Estimates for ideal, clean interfaces

crystal & method & W$_{sep}$ [J/m^2] \\
\hline
cubic LuNiSb(110)/cubic SrTiO$_3$(110) interface & estimated r²SCAN+rVV10 & 1.73 \\